ML estimates for real and hypothetical materials (not simulated directly).

Within ML-r²SCAN+rVV10, Li2HgCl4 [P-42m] is found to have a m_h* (ab plane) of 2.1 m₀. K2PbW3O12 [R-3m] was studied in ML-r2SCAN, where its m_h* (ab plane) equals 4 m₀. Rb₂SnWO₆ [R3, no. 146] was studied in ML-r2SCAN, where its m_h* (ab plane) equals 6 m₀. Cs2TiCN12O4 [P-6m2] was studied in ML-r2SCAN, where its m_h* (ab plane) equals 8 m₀. YAl₃C₃ [P6₃/mmc, no. 194] was studied in ML-r2SCAN, where its m_h* (ab plane) equals 0.8 m₀. BaFeTeO₆ [P3̄1c, no. 163] was studied in ML-r²SCAN+U, where its m_h* (ab plane) equals 3 m₀. NaK₂Mg₂F₇ [I4/mmm, no. 139] was studied in ML-r2SCAN, where its m_h* (ab plane) equals 6 m₀. AgBiCuF₆ [P4₂nm, no. 102] was studied in ML-r2SCAN, where its m_h* (ab plane) equals 10 m₀. Within ML-r²SCAN+U, BaMn₃CoAuO₄F₁₀ [P31c, no. 159] is found to have a m_h* (ab plane) of 9 m₀. Na₃Ca₃AlP₄ [P6₃mc, no. 186] was studied in ML-r2SCAN, where its m_h* (ab plane) equals 1.4 m₀. ZnCaNi₄V₄O₁₆ [I4̄c2, no. 120] was studied in ML-r²SCAN+U, where its m_h* (ab plane) equals 7 m₀. Na₂BrF [R3̄m, no. 166] was studied in ML-r2SCAN, where its m_h* (ab plane) equals 2.0 m₀. Within ML-r2SCAN, K₃Na₃Mg₃Te₂S₄ [I4̄m2, no. 119] is found to have a m_h* (ab plane) of 1.0 m₀. Na2TlCeBr6 [R3] was studied in ML-r²SCAN+rVV10, where its m_h* (ab plane) equals 48 m₀. Within ML-r2SCAN, PdGeF₆ [P3̄1c, no. 163] is found to have a m_h* (ab plane) of 29 m₀. Within ML-r2SCAN, K₃LiRe₂O₉ [P6₃/mmc, no. 194] is found to have a m_h* (ab plane) of 3 m₀. RbLiUF₆ [P3̄1c, no. 163] was studied in ML-r²SCAN+U, where its m_h* (ab plane) equals 48 m₀. Li₂Al₃TaO₈ [R3̄m, no. 166] was studied in ML-r2SCAN, where its m_h* (ab plane) equals 2.8 m₀. Mg4PoSe3 [P-3m1] was studied in ML-r²SCAN+rVV10, where its m_h* (ab plane) equals 0.4 m₀. GeWO₅ [I4̄, no. 82] was studied in ML-r2SCAN, where its m_h* (ab plane) equals 4 m₀. Li₂Ga₃TaO₈ [I4₁/amd, no. 141] was studied in ML-r2SCAN, where its m_h* (ab plane) equals 2.7 m₀. BiTiTaO₆ [P3̄1c, no. 163] was studied in ML-r2SCAN, where its m_h* (ab plane) equals 0.6 m₀. Within ML-r2SCAN, MgBe2Ag3As3 [R32] is found to have a m_h* (ab plane) of 0.4 m₀. Within ML-r²SCAN+rVV10, Gd₂GeI₂ [R3̄m, no. 166] is found to have a m_h* (ab plane) of 0.7 m₀. Within ML-r²SCAN+rVV10, ordered BaSe₀.₇₅S₀.₂₅ [P3₁, no. 144] is found to have a m_h* (ab plane) of 1.7 m₀. Within ML-r²SCAN+U, Ba2V3O8 [P4bm] is found to have a m_h* (ab plane) of 10 m₀. Within ML-r²SCAN+U, ZnCF₆ [R3̄, no. 148] is found to have a m_h* (ab plane) of 5 m₀. Within ML-r²SCAN+rVV10, Rb₃Ag₃Sb₂ [R3̄m, no. 166] is found to have a m_h* (ab plane) of 1.2 m₀. LiClBr [P4̄m2, no. 115] was studied in ML-r²SCAN+rVV10, where its m_h* (ab plane) equals 2.8 m₀. Within ML-r2SCAN, CaZn₂Sn₂O₇ [I4/mmm, no. 139] is found to have a m_h* (ab plane) of 1.2 m₀. Within ML-r²SCAN+rVV10, AuLaS₂ [I4̄2m, no. 121] is found to have a m_h* (ab plane) of 0.9 m₀. TlHoS₂ [R3̄m, no. 166] was studied in ML-r²SCAN+rVV10, where its m_h* (ab plane) equals 0.6 m₀.